Rough figures, taken from calculations and perturbed at random.

System: the C-Mg pair (CP–MgIn) in zinc-blende InP; functional: approximate DFT (r2SCAN); lowest obtained energy ΔE_min at 4.9 Å defect spacing and charge -2, measured from the closest-pair configuration: about -0.29 eV.
The short answer is that the approximate DFT (r2SCAN) lowest obtained energy ΔE_min at 3.93 Å defect spacing and charge -1, measured from the closest-pair configuration for N on O's site next to Si on Ge's site in rutile GeO2 (P42/mnm) is about -0.08 eV.
Estimated lowest obtained energy ΔE_min at 5.45 Å defect spacing and charge -2, measured from the closest-pair configuration for the Pt-vacancy pair (PtSi–VSi) in diamond cubic Si (approximate DFT (r2SCAN)): about 3.96 eV.
Note that the approximate DFT (r2SCAN) lowest obtained energy ΔE_min at 5.37 Å defect spacing and charge 0, measured from the closest-pair configuration for the Mg-Si pair (MgAl–SiAl) in rhombohedral LaAlO3 is about 0.22 eV.
The lowest obtained energy ΔE_min at 3.45 Å defect spacing and charge +3, measured from the closest-pair configuration obtained with approximate DFT (r2SCAN) for Sb on Ge's site next to a vacancy of O in rutile GeO2 (P42/mnm) is -1.2 eV.
